# Properties predicted by machine learning for materials that may not exist

Calculations on Pmn21 Cu2ZnSiS4(010) on Pnma MgB4(100) with ML-r2SCAN+rVV10 with HSE06 band edges yield a valence band offset ΔE<sub>v</sub> (positive if lower in MgB<sub>4</sub>) of -2.13 eV.